Surrogate-model predictions

Compound; Space group; Case; Theory; Result
monoclinic HfO2; P21/c; single Mn interstitial as a nearest neighbour of Na substituting for Hf; surrogate HSE06; binding energy of the +2 complex 3.21 eV
wurtzite GaN; P63mc; F at an interstitial site with one Be atom in an interstitial position as its nearest neighbour; surrogate HSE06; pair binding energy at total charge +1 1.62 eV
θ-Al2O3; -; I_O + V_O complex, q = +1; estimated HSE06; energy barrier for diffusion (excluding formation) 4.4 eV
monoclinic ZrO2; -; O_Zr-Sc_Zr pair; estimated HSE06; binding energy for O_Zr(-4) + Sc_Zr(-1) → O_Zr–Sc_Zr(-5) -0.34 eV
3C-SiC; F-43m; Be occupying one Si site directly beside a single P atom replacing Si; ML-predicted HSE06; binding energy (positive if they attract) (Be_Si(-2) + P_Si(+1) → Be_Si–P_Si(-1)) 0.97 eV